Estimates only: a machine-learned model predicted what each named method would give, and no value below is a calculation or measurement. Some random noise has been added.

The value we adopt for the surrogate r²SCAN segregation energy (best interface site versus semiconductor bulk, negative values favour pile-up) of a single Hf interstitial sitting between the Pt3Si film and the Ge(001) surface (remark: an idealized interface) is -2.8 eV.
The surrogate r²SCAN result for the dopant segregation energy (positive if the dopant prefers the semiconductor interior to every interface site) of an extra Sc atom between lattice sites at an interface site in the YGa6/Ge(001) stack (remark: an idealized interface) is -1.31 eV.
The entry for one Sn atom in place of a host Si atom where W5Si3 (W5Si3 type) meets Si(111) (remark: an idealized interface) records the surrogate r²SCAN interfacial segregation energy (energy at the preferred interface site, taking the semiconductor interior as zero) as -0.2 eV.
Property: interfacial segregation energy; system: Zr at an interstitial site at the boundary between Ge(110) and a film of Ni3Ge (remark: an idealized interface); surrogate r²SCAN value: -2.87 eV.
The surrogate r²SCAN prediction for the interfacial dopant segregation energy of a substitutional Al atom at the boundary between SiGe3(001) and a film of a-Dy0.6Hf0.4O1.7 (remark: an idealized interface; a learned potential made the glass) is -0.05 eV.
[surrogate r²SCAN] The best-site segregation energy for a single Hf interstitial at the plane of contact between ScPd3 (relaxed from COD 1523568) and Si(111) (remark: an idealized interface) is -3.4 eV.
Estimated best-site segregation energy for the Cu interstitial sitting between the Sr film and the Si(110) surface (remark: an idealized interface) (surrogate r²SCAN): -1.40 eV.
Next is one In atom in place of a host Si atom at the interface between Ti3Rh5 and SiGe(110) (remark: an idealized interface), where surrogate r²SCAN puts the dopant segregation energy (best interface site relative to the semiconductor interior, negative if the interface is preferred) at -0.9 eV.
Surrogate r²SCAN | interstitial vanadium at the interface between HfN and Si(111) (remark: an idealized interface) | bulk-to-interface segregation energy | -1.68 eV
In this work, the interface segregation energy for H at an interstitial site at the interface between Ni3Ge and Si(110) (remark: an idealized interface) at the surrogate r²SCAN level is -1.3 eV.
The surrogate r²SCAN functional places the bulk-to-interface transfer energy (dopant energy at the best interface site minus that in the semiconductor) for the GdSi2/Si(001) heterointerface hosting one Al atom in place of a host Si atom (remark: an idealized interface) at about -1.37 eV.
The surrogate r²SCAN number for the interface segregation energy (lowest-energy interface site minus semiconductor bulk site) of an extra Pd atom between lattice sites at the interface of SiGe(001) with an overlayer of a-Al0.6Hf0.4O1.7 (remark: an idealized interface; a learned potential made the glass) is about 0.3 eV.
For the dopant segregation energy (best interface site relative to the semiconductor interior, negative if the interface is preferred) for substitutional C on the Ge site in the interfacial region of Zr3Si2 (U3Si2 type)/Ge(111) (remark: an idealized interface), the surrogate r²SCAN value is about -2.4 eV.
Result for the S_i defect where Cu (fcc) meets Si(001) (remark: an idealized interface), surrogate r²SCAN level, bulk-to-interface transfer energy (dopant energy at the best interface site minus that in the semiconductor): -2.31 eV.
Surrogate r²SCAN | the vanadium interstitial sitting between the La5Si3 film and the SiGe(001) surface (remark: an idealized interface) | energy of segregation (dopant at the optimal interface site minus dopant in the semiconductor) | about -1.35 eV
